These calculated values have been blurred a little, so none is exact

crystal & symmetry & case & functional & complex binding energy (C$_{Ga}$[+] + In$_{Ga}$[0] → (C$_{Ga}$–In$_{Ga}$)[+], positive if bound) [eV] \\
\hline
wurtzite gallium nitride & P6$_{3}$mc & carbon on the gallium site next to indium on the gallium site (C$_{Ga}$–In$_{Ga}$) & approximate HSE06 & -0.2 \\